Compound  Space group  System  Method  Remark  Result
CoCu2S2(100) surface  I4_1/amd  -  ML-DFT-r2SCAN  -  E_vac − E_VBM 5.21 eV
Hg3Te2I2  Cmm2  -  ML-r2SCAN+rVV10  -  effective hole mass 0.75 m₀
amorphous Si0.6Ti0.4O1.45N0.36 on monolayer MoS2  -  -  ML-r2SCAN with hybrid band edges  a learned potential made the glass; this method failed a lab check  conduction band discontinuity (insulator minus the semiconductor) 1.19 eV
Zr3SnO8  I-42m  -  ML-DFT-r2SCAN  -  static relative permittivity 53.4
Sb  R-3m  dilute Be solute  ML-r2SCAN+rVV10  -  ΔH_sol (elemental solute reference) 1.11 eV
a-Zn0.8Ga0.12Si0.08O1.14  -  -  ML-r2SCAN+rVV10  a learned potential made the glass  elastic modulus (E) 89 GPa
NaLi6VMoCl14  Cc  -  ML-r2SCAN+U+rVV10  -  estimated VBM–CBM gap 1.03 eV
Mn2SiTeF6  Fdd2  Si and Te on each other's sites, charge: 0  ML-r2SCAN+U  -  site-exchange energy for two neighboring atoms 6.27 eV
NiScAlS4  Cmc2_1  -  ML-DFT-HSE06  -  estimated VBM–CBM gap 2.23 eV
BaCdSiSe4  P6_3  -  ML-DFT-r2SCAN  -  effective hole mass 1.53 m₀
Rh4Pb3Te5  R3  -  ML-DFT-r2SCAN  -  B0 94 GPa
crystalline VWN2/amorphous HfSiO4 stack, interfacial oxygen 4.5 nm⁻²  -  -  ML-DFT-r2SCAN  a learned potential made the glass  unrelaxed work of separation 2.27 J/m²
CaY7Zn32Ge16  Amm2  -  ML-r2SCAN, quasi-harmonic to first order  -  mean linear thermal expansion coefficient at 300 K from r2SCAN 16.8 ppm/K
IrPSe  P2_13  temperature: 300  ML-DFT-r2SCAN  -  direction-averaged phonon thermal conductivity of the isotopically pure crystal at 300 K from the Boltzmann transport equation with r2SCAN 42 W m-1 K-1
RaBi6O4(PO4)4  P-1  at 300 K  ML-DFT-r2SCAN  -  lattice contribution to thermal conductivity in the isotopically pure limit 1.03 W m-1 K-1
Cd(0001) on Li2O(111) (antifluorite structure)  -  -  ML-r2SCAN+rVV10 with HSE06 band edges  -  n-SBH 4.73 eV
Ti24Ta2O53  C2  (110) surface  ML-r2SCAN+U  -  surface formation energy 0.98 J/m²
HgIn4P4Se  R3m  (0001) surface  ML-r2SCAN+rVV10  -  E_vac − E_VBM 5.57 eV
KNbS3  P2_1/m  -  ML-DFT-r2SCAN  -  average electron effective mass 0.82 m₀
a-Al0.61Si0.31Y0.08O1.655  -  -  ML-DFT-r2SCAN  a learned potential made the glass  estimated electronic band gap taking tail states into account 4.43 eV
Ti6NbV7S26(10-11) surface  P-3  -  ML-DFT-r2SCAN  -  work function 5.59 eV
La3TlO6  Cmc21  (110) surface  ML-DFT-r2SCAN  -  E_vac − E_VBM 5.13 eV
B2AuGe  Cmme  -  ML-DFT-r2SCAN  -  B0 130 GPa
KPbBi  Imm2  (110) surface  ML-DFT-r2SCAN  -  r2SCAN-calculated oxygen adsorption energy ΔE_O 0.32 eV
Tc3Ni/amorphous HfSiO4 stack  -  -  ML-DFT-r2SCAN  a learned potential made the glass  unrelaxed work of separation 1.36 J/m²
Sc2Co6B  Fm-3m  B and Sc on each other's sites, charge: 0  ML-DFT-r2SCAN  -  site-exchange energy for two neighboring atoms 3.24 eV
P4/nmm BaHBr(101) on I-42d CuInSe2(110)  -  -  ML-r2SCAN+rVV10 with HSE06 band edges  -  VBO (film − the substrate) -1.78 eV
ZrNi2Rh  Cmcm  (151) surface  ML-RPBE  -  RPBE adsorption energy of C 1.62 eV
β-In0.5Ga1.5O3/β-Al0.25In0.5Ga1.25O3 on β-Al0.75In0.25GaO3(−201)  -  -  an ML model of a dielectric-dependent hybrid + SOC  this method failed a lab check  VBO (first layer − the second layer) -0.05 eV
Rb2Bi4S7(10-1) surface  P2_1/c  -  ML-r2SCAN+rVV10  -  surface formation energy 0.36 J/m²
Ca3Mg4Zn2As3P3  P3m1  native P interstitial (P(i))  ML-r2SCAN with HSE06 band edges  further charges may be stable  (0/1−) charge transition level above the VBM 0.61 eV
GaF2  C2/c  -  ML-DFT-r2SCAN  -  average electron effective mass 0.64 m₀